# Estimates from a network trained on simulations for materials that may not exist (not simulated directly)

EuAuSn (Imm2, orthorhombic) by ML-r2SCAN -> predicted energy gap 0.00 eV
Zn₄B₆O₁₂S (I4̄3m, cubic), N atom occupying a S lattice site, in the growth that favours it most by ML-r2SCAN with HSE06 band edges (remark: further charges may be stable) -> formation energy ΔE_f with the Fermi level at the center of the bandgap 2.15 eV